Machine-learning estimates, not calculations

Within estimated r²SCAN+rVV10, the interface between Ag (111) and MoSi2 (101) (remark: this method has passed no lab check, and failed one on pairs that react) is found to have a W_sep of 2.3 J m-2.

a pyrite CuS2 (100)/tetragonal SnO (001) stack was studied in estimated r²SCAN+rVV10 (remark: this method failed a lab check: work of separation), where its W_sep equals 0.4 J m-2.